Predictions of a model fitted to DFT (not calculations)

ML-HSE06 predicts that a (001)-oriented BaCO$_{3}$ surface (Pnma, #62) (from the bulk band edges) has an ionization potential of 5.6 eV.